At the ML-r²SCAN+rVV10 level, LiBaMg11 in P2_1 shows a plasma frequency of 3.6 eV.